Within ML-r2SCAN+U, a (31-1) slab of Ca3Ti2O6 [C2/m] (from the bulk band edges) is found to have an E_vac − E_VBM of 2.39 eV.
The (210) surface of TiPdBi [Pnma] was studied in ML-BEEF-vdW, on RPBE's structures, where its E_ads(H) from BEEF-vdW equals -0.30 eV.